Estimates for ideal, clean interfaces

I41/amd BaCu2O2(100) on R-3 NaBiO3(0001)
functional: ML-r²SCAN+rVV10
interface separation energy: 1.2 J m-2

MgAl2Se4(0001) with a PaIr3(111) overlayer
functional: ML-r²SCAN+rVV10
remark: this method failed a lab check: work of separation
interface separation energy: 0.9 J m-2

tantalum nitride (10-11) [P-6m2] with a nickel monosilicide (111) overlayer
functional: ML-r²SCAN+rVV10
interface separation energy: 4 J m-2

Pm-3m YB6(110) on P42/nmc HfO2(100)
functional: ML-r²SCAN+rVV10
remark: this method failed a lab check: work of separation
interface separation energy: 1.6 J m-2

Fd-3m MgIn2S4(100) on Fd-3m MgSc2S4(100)
functional: ML-r²SCAN+rVV10
interface separation energy: 1.8 J m-2

Hf5Te4(110) with a TmTl(100) overlayer
functional: ML-r²SCAN+rVV10
interface separation energy: 1.8 J m-2

YbPd(110) with a NdPt2(110) overlayer
functional: ML-r²SCAN+rVV10
interface separation energy: 2.6 J m-2

Ca3SiO(001) with a potassium(110) overlayer
functional: ML-r²SCAN+rVV10
remark: this method failed a lab check: work of separation
interface separation energy: 0.4 J m-2

Pm-3m ZrRh3(100) on Fm-3m Pt(100)
functional: ML-r²SCAN+rVV10
interface separation energy: 6 J m-2

boron phosphate (100) with a tantalum(100) overlayer
functional: ML-r²SCAN+rVV10
remark: this method failed a lab check: work of separation
interface separation energy: 0.9 J m-2

I41md TaP(001) on I4/mmm TiAl3(101)
functional: ML-r²SCAN+rVV10
interface separation energy: 4.1 J m-2

zinc germanium arsenide (101) with a zinc selenide (110) overlayer
functional: ML-r²SCAN+rVV10
interface separation energy: 0.6 J m-2